Within ML-DFT-HSE06, rhombohedral BaCO3 [No. 160] is found to have a static k value of 8.4.

InTc3N5 [Cm] was studied in ML-DFT-r2SCAN, where its ΔH_f equals -0.11 eV atom⁻¹.

Within ML-r²SCAN+rVV10, a film of Nb(110) on OsB2(210) (remark: this method failed a lab check) is found to have a work of separation of 4.57 J/m².

Within ML-r²SCAN with HSE06 band edges, the ScSe/CdS(0001) metal-semiconductor junction (remark: this method failed a lab check) is found to have a Φ_Bn of -0.19 eV.

the NiSi2(110)/CaS(100) interface was studied in ML-r²SCAN+rVV10 with HSE06 band edges (remark: this method failed a lab check), where its Φ_Bn equals 1.56 eV.

Within ML-r²SCAN+D3, amorphous Sb32Ge9Si17Te42 (remark: a learned potential made the glass) is found to have an estimated bandgap without tail states of 1.05 eV.

the TaPt3/Ga2AsSb(001) metal-semiconductor junction was studied in ML-DFT-r2SCAN, where its specific interfacial energy equals 0.74 J/m².

BaO2(001)/Mg2Si(111) was studied in ML-r²SCAN+rVV10 (remark: this method failed a lab check), where its work of separation equals 1.55 J/m².

Within an ML model of a learned potential, amorphous SiO2–La2O3–Ta2O5–Sc2O3 (60.1 mol% SiO2, 22.4 mol% La2O3, 11.2 mol% Ta2O5, 6.3 mol% Sc2O3) is found to have a mass density (ρ) of 4.82 g/cm3.

Within ML-r²SCAN+rVV10, a film of NiAl(110) on C49-type TiSi2(001) (remark: this method failed a lab check) is found to have a work of separation of 2.94 J/m².

Within ML-DFT-r2SCAN, amorphous Si0.63Y0.37O0.89N0.62 (remark: a learned potential made the glass) is found to have a DC dielectric constant of 11.7.

The point defect Y_i in orthorhombic BeCd3O4 [No. 31] was studied in an ML model of the study of a defect (r²SCAN, against HSE06's band edges) (remark: further charges may be stable), where its E_form (mid-gap Fermi level, growth conditions favoring the defect) equals 0.34 eV.